Surrogate-model predictions

formula  method  remark  ideal work of separation [J/m^2]
R-3m PdCoO2(0001) on P-1 Mg2V2O7(001)  surrogate r2SCAN+rVV10  this method failed a lab check: work of separation  1.8
hexagonal Co(10$\bar{1}$0)/rhombohedral KDyS$_2$(10$\bar{1}$1)  surrogate r2SCAN+rVV10  this method failed a lab check: work of separation  1.2
cubic ScAl$_3$(100)/γ′-Cu$_3$Al(001)  surrogate r2SCAN+rVV10  -  2.8
Fd-3m SrPd2(110) on Ia-3 Y2O3(110)  surrogate r2SCAN+rVV10  this method failed a lab check: work of separation  1.4
cubic Fe(100)/cubic CuBr(100)  surrogate r2SCAN+rVV10  this method failed a lab check: work of separation  1.4
hcp Tl(10$\bar{1}$1)/cubic CaO(100)  surrogate r2SCAN+rVV10  this method failed a lab check: work of separation  0.5
cubic Bi$_2$Sn$_2$O$_7$(110)/rhombohedral KPrO$_2$(10$\bar{1}$4)  surrogate r2SCAN+rVV10  -  1.1
monoclinic SrAl$_4$O$_7$(001)/hexagonal LiO(10$\bar{1}$2)  surrogate r2SCAN+rVV10  -  1.2
hexagonal Be(0001)/orthorhombic SrSnO$_3$(001)  surrogate r2SCAN+rVV10  this method failed a lab check: work of separation  2.5
hexagonal Nb$_3$Se$_4$(10$\bar{1}$0)/tetragonal InGaP$_2$(100) [zincblende (110)]  surrogate r2SCAN+rVV10  this method failed a lab check: work of separation  1.1
Pm-3m YZn(100) on P-6m2 ZrTe(10-10)  surrogate r2SCAN+rVV10  -  1.9
I4/mmm VNi3(112) on Pnma ZrPtGe(001)  surrogate r2SCAN+rVV10  -  3.9
Cmcm Nb2B3(010) on P-4m2 CdZnTe2(100) [zincblende (110)]  surrogate r2SCAN+rVV10  this method failed a lab check: work of separation  1.9
B2 VTc(110)/fcc Pb(111)  surrogate r2SCAN+rVV10  -  2.5
hexagonal BN(0001)/rhombohedral MgPSe$_3$(0001)  surrogate r2SCAN+rVV10  -  0.3
cubic LaMg$_2$(111)/cubic ZrO$_2$(111)  surrogate r2SCAN+rVV10  this method failed a lab check: work of separation  1.3